Estimates for ideal, clean interfaces

monoclinic Pd5B2(201)/rhombohedral Bi3Se4(0001) junction
functional: ML-estimated r²SCAN+rVV10
work of separation: 1.49 J/m²

orthorhombic V6Si5(011)/cubic GeTe(111) junction
functional: ML-estimated r²SCAN+rVV10
remark: this method failed a lab check: work of separation
work of separation: 1.77 J/m²

hexagonal InN(0001)A/trigonal Ge2As2Te5(0001) junction
functional: ML-estimated r²SCAN+rVV10
work of separation: 1.1 J/m²

Ni(111) coating on Ti-terminated Mn5Si3-type Ti5Si3(0001)
functional: ML-estimated r²SCAN+rVV10
remark: this method has passed no lab check, and failed one on pairs that react
work of separation: 3.79 J/m²

Fm-3m ZrO2(110) on P63mc CdSe(11-20)
functional: ML-estimated r²SCAN+rVV10
work of separation: 0.6 J/m²

Pt(001) coating on fluorite-type PbF2(111)
functional: ML-estimated r²SCAN+rVV10
remark: this method failed a lab check: a work of adhesion's change between two substrates
work of separation: 0.85 J/m²

cubic Ti2C(111)/cubic V3Sb(111) junction
functional: ML-estimated r²SCAN+rVV10
work of separation: 4.38 J/m²

cubic PbSe(111)/orthorhombic LaOS(110) junction
functional: ML-estimated r²SCAN+rVV10
work of separation: 0.9 J/m²

cubic TaIr3(100)/trigonal BaSb2O6(10-12) junction
functional: ML-estimated r²SCAN+rVV10
remark: this method failed a lab check: work of separation
work of separation: 2.62 J/m²

R-3c GaF3(01-12) on Pnma GdAlO3(001)
functional: ML-estimated r²SCAN+rVV10
work of separation: 2.24 J/m²

cubic BaS(100)/cubic Xe(110) junction
functional: ML-estimated r²SCAN+rVV10
work of separation: 0.11 J/m²

cubic DyH2(110)/orthorhombic VB(010) junction
functional: ML-estimated r²SCAN+rVV10
work of separation: 2.73 J/m²

hexagonal Hf(10-10)/orthorhombic KO(110) junction
functional: ML-estimated r²SCAN+rVV10
remark: this method failed a lab check: work of separation
work of separation: 4.62 J/m²

Ti(0001) on MgB-ended MgB2(10−14) (aluminium diboride structure)
functional: ML-estimated r²SCAN+rVV10
remark: this method has passed no lab check, and failed one on pairs that react
work of separation: 3.83 J/m²

orthorhombic CaAg(010)/orthorhombic BaZnOS(010) junction
functional: ML-estimated r²SCAN+rVV10
remark: this method failed a lab check: work of separation
work of separation: 0.63 J/m²

rhombohedral RbHoS2(10-11)/tetragonal CaHBr(001) junction
functional: ML-estimated r²SCAN+rVV10
work of separation: 0.17 J/m²